Surrogate-model predictions for known or invented materials (not simulated directly).

compound & method & remark & unrelaxed work of separation [J/m²] \\
\hline
amorphous Al$_2$O$_3$/crystalline Ru$_3$Ti interface & ML-r²SCAN & a learned potential made the glass & 2.6 \\